Predictions of a model fitted to DFT for possibly hypothetical materials.

When Fm-3m Ar(100) on P63/mmc MoS2(0001) is calculated with ML-r2SCAN+rVV10 with HSE06 band edges, the conduction offset (film less substrate) is 3.71 eV. When tetragonal Zr3Ag2Ir (P4/mmm, tetragonal) is calculated with ML-r2SCAN meta-GGA, the elastic constant (C12) is 108 GPa.